# ML estimates for real and hypothetical materials (not simulated directly)

PdGaLaGe₂ (I-4m2, #119)
functional: ML-r²SCAN
Im ε$_{inter}$ at ħω = 5 eV: 9.0

P63/mmc Mg(10-10) on Fddd Ag2SO4(001)
functional: ML-r²SCAN+rVV10
interfacial dipole shift: -0.90 eV